Read every value below as a machine-learned estimate of what the stated method would give, not as a calculation or measurement. Some random noise has been added.

With exchange and correlation described by ML-predicted HSE06, the binding energy for a complex of Cr on the Al sublattice and Mo at a site normally held by Al at nearest-neighbour separation in AlN (P63mc) (remark: all defects neutral) is 0.4 eV.
We report the ML-predicted HSE06 binding energy (energy released when two neutral defects form a neutral pair) for Ru at a site normally held by Si as a nearest neighbour of the vanadium-on-Si substitution in SiGe as 1.39 eV.
Turning to a pair of adjacent defects in monoclinic HfO2 comprising the Ag interstitial and the P-on-Hf substitution, the ML-predicted HSE06 pair binding strength (energy by which the neutral pair lies below its separate neutral constituents) amounts to 2.2 eV.
Note on an adsorbed Cr atom and Te substituting for S in adjacent positions in the monolayer MoS2 lattice (remark: all defects neutral): pair binding energy with ML-predicted HSE06 is 0.33 eV.
As for an interstitial vanadium atom sitting between the Re (hcp) film and the SiGe(110) surface (remark: an idealized interface), the segregation energy (best interface site versus semiconductor bulk, negative values favour pile-up) with ML-predicted r2SCAN comes out at -2.3 eV.
In the ML-predicted r2SCAN description of a single S atom replacing Si at the interface that SiGe(001) forms with ErSi (remark: an idealized interface), the segregation energy (minimum dopant energy over interface sites minus its energy within the semiconductor) is about -5.30 eV.
